Machine-learning estimates, not calculations

Task: estimate the ML-r²SCAN+rVV10 result for Ta<sub>2</sub>C(0001) [P-3m1]/Sn(110) [I4<sub>1</sub>/amd].
Answer: separation work 3.3 J m-2

Task: estimate the ML-r²SCAN+rVV10 result for P-6m2 MoP(10-10) on Fm-3m ZrN(100).
Answer: separation work 3 J m-2